ML-HSE06 gives monoclinic CuNaHgGeSe4 in C2, monoclinic an electronic contribution to the dielectric constant of 7.3.